Properties predicted by machine learning

Compound, Space group, System, Method, Remark, Result
Zr3ZnC, Cmcm, (001)-oriented surface, ML-r²SCAN, -, vacuum work function 3.49 eV
P63/mmc C(0001) on Immm Sr2PdO3(001), -, -, ML-r2SCAN+rVV10 with HSE06 band edges, this method failed a lab check, n-type barrier height 1.18 eV
La3BO6, I-4m2, -, ML-r²SCAN, -, r2SCAN-BTE orientationally averaged lattice thermal conductivity at 300 K in the isotopically pure limit 3.06 W/mK
interface between a-Al0.7Ta0.3Se1.8 and Si, -, -, ML-r2SCAN with hybrid band edges, a learned potential made the glass; this method failed a lab check, barrier height for electrons going from the semiconductor to the insulator 1.02 eV
ZnGeSb2, I-42d, "Zn vacancy, in the growth that favours it most", ML-r2SCAN with HSE06 band edges, further charges may be stable, midgap formation energy 0.79 eV
1L ZrSe3 on a TaN (110) electrode, -, -, ML-r2SCAN+rVV10 with HSE06 band edges, this method failed a lab check, n-type barrier height 0.09 eV
SrMg3In9Ni4Sn2, P-43m, -, ML-HSE, -, estimated energy band gap 0.00 eV
copper containing dissolved iodine at 400 kelvin, -, -, ML-r²SCAN, -, free energy change per solute atom on segregation from the bulk to grain boundaries -1.32 eV
Ba3SrPtBi2, Immm, -, ML-r²SCAN, -, electronic part of the relative permittivity at the r²SCAN level 11.7
Ba3Bi4, P213, -, ML-HSE, -, estimated energy band gap 0.59 eV
SrCu11, P6/mmm, -, ML-r²SCAN, -, ΔH_f 0.00 eV/atom
YCuGeSe3, Cmcm, -, ML-r2SCAN and r2SCAN+rVV10, -, ε_s 53.9